Machine-learning estimates, not calculations

β-Si3N4 (P63/m), Be on Si's site next to P on N's site / estimated HSE06 / binding energy E_b (neutral pair from neutral constituents, energy released on pairing): 3.33 eV
h-BN (P63/mmc, #194), oxygen–manganese defect pair (O_N–Mn_i) / estimated HSE06 / binding energy E_b (O_N (q = 0) + Mn_i (q = -1) -> (O_N-Mn_i) (q = -1), energy released on pairing): 1.68 eV